formula	symmetry	theory	remark	maximum zone-center phonon frequency (no LO-TO splitting) [cm⁻¹]
Bi$_8$B$_{14}$Se$_{15}$S$_2$	C2/m	ML-r2SCAN+rVV10	without LO-TO splitting	1096
Sr$_2$GaNbO$_6$	P2$_1$/c	ML-r2SCAN	without LO-TO splitting	835
ordered Hg$_{0.2}$Cd$_{0.8}$Te	I$\bar{4}$m2	ML-r2SCAN+rVV10	without LO-TO splitting	159
InGa$_2$As$_3$	P3m1	ML-r2SCANh	without LO-TO splitting	264
DySH	P4/nmm	ML-r2SCAN	without LO-TO splitting	1149
Ag$_4$ZnIn	C2/m	ML-r2SCAN	without LO-TO splitting	170
Ba$_6$Te$_5$S	C2/m	ML-r2SCAN+rVV10	without LO-TO splitting	153
Mg$_3$MoN$_4$	P2/c	ML-r2SCAN	without LO-TO splitting	792
Mn$_2$PdF$_6$	P$\bar{3}$1m	ML-r2SCAN+U+rVV10	without LO-TO splitting	457
BaAl$_3$P$_5$O$_{18}$	C222$_1$	ML-r2SCAN	without LO-TO splitting	1270
NaPb$_3$BiO$_6$	R$\bar{3}$c	ML-r2SCAN	without LO-TO splitting	557
BaPr$_2$Ti$_3$O$_{10}$	Cmcm	ML-r2SCAN	without LO-TO splitting	855
KScGeSe$_3$	P$\bar{4}$m2	ML-r2SCAN+rVV10	without LO-TO splitting	270
TlAg$_2$NbSe$_4$	Ama2	ML-r2SCAN+rVV10	without LO-TO splitting	309
Ca5Bi6O14	Cmc21	ML-r2SCAN	without LO-TO splitting	657
CaB$_2$S$_4$	P2$_1$/c	ML-r2SCAN	without LO-TO splitting	779
Ca$_2$Pb	Pnma	ML-HSEsol	without LO-TO splitting	210
Ba2Zn2SbPF2	P4mm	ML-r2SCAN	without LO-TO splitting	285
Na$_2$O$_2$	P$\bar{6}$2m	ML-r2SCAN0	without LO-TO splitting	893
CaLaSn$_2$Pt$_2$	P6$_3$/mmc	ML-r2SCAN	without LO-TO splitting	194
Sr$_3$Si$_9$B$_{36}$C	R3m	ML-r2SCAN	without LO-TO splitting	1045
In$_2$CrMo$_5$S$_6$	Pm	ML-r2SCAN+rVV10	without LO-TO splitting	425
LuWN$_3$	C2/c	ML-r2SCAN	without LO-TO splitting	1027
Al$_2$P	P$\bar{3}$m1	ML-r2SCAN	without LO-TO splitting	383
ZnGeSb$_2$	I$\bar{4}$2d	ML-r2SCAN+rVV10	without LO-TO splitting	234
LiLaS$_2$	P2$_1$/c	ML-r2SCAN	without LO-TO splitting	389
Mg$_2$Sb$_4$O$_9$	P6$_3$/m	ML-r2SCAN	without LO-TO splitting	791
La$_3$Al$_2$CrO$_9$	C2	ML-r2SCAN	without LO-TO splitting	783
Ta$_2$Cu$_3$Ag$_3$Sb$_4$Se$_4$O$_8$	Aea2	ML-r2SCAN	without LO-TO splitting	772
Mg$_4$P$_2$Te	I$\bar{4}$2d	ML-r2SCAN+rVV10	without LO-TO splitting	381
MgBe$_3$S$_4$	I$\bar{4}$2m	ML-HSEsol	without LO-TO splitting	590
Y$_9$In$_4$Ge$_2$Ru$_3$O$_4$	Cmcm	ML-r2SCAN	without LO-TO splitting	419